Approximate values: calculated results with some random noise added.

Result for N substituting for As at the Al0.25Ga0.75As/GaAs(001) heterointerface (1.56 x 10^14 cm^-2), approximate r²SCAN level, partition energy (inside Al0.25Ga0.75As less inside GaAs): -0.4 eV.
System: As incorporated on Ge or Si sites at the boundary between the Si0.5Ge0.5 layer and the underlying Si(110) (1.19 x 10^14 cm^-2) (remark: the alloy is an ordered stand-in); functional: approximate r²SCAN; partition energy (inside Si0.5Ge0.5 less inside Si): 0.02 eV.
For reference, the approximate r²SCAN partition energy (inside Al0.5Ga0.5As less inside GaAs) for Se substituting for As at the Al0.5Ga0.5As/GaAs(001) heterointerface (1.56 x 10^14 cm^-2) is -0.05 eV.
Going by approximate HSE06, the partition energy (inside In0.25Ga0.75As less inside GaAs) for Cu as an interstitial at the interface of In0.25Ga0.75As on GaAs(001) (1.56×10¹⁴ per cm²) should be about -0.19 eV.
Estimated partition energy (inside Si0.5Ge0.5 less inside Ge) for Be_Ge or Be_Si at the Si0.5Ge0.5/Ge(001) heterointerface (1.55 x 10^14 cm^-2) (remark: the alloy is an ordered stand-in) (approximate r²SCAN): 0.61 eV.
If you need the partition energy (inside Si0.5Ge0.5 less inside Si) for Cu_i at the Si0.5Ge0.5/Si(111) heterointerface (1.95 x 10^14 cm^-2) (remark: another sort of site lies lower; the alloy is an ordered stand-in), approximate r²SCAN gives about 0.32 eV.
The short answer is that the approximate HSE06 partition energy (inside In0.5Al0.5As less inside In0.5Ga0.5As) for N substituting for As at the In0.5Al0.5As/In0.5Ga0.5As(001) heterointerface (1.44 x 10^14 cm^-2) is -0.67 eV.
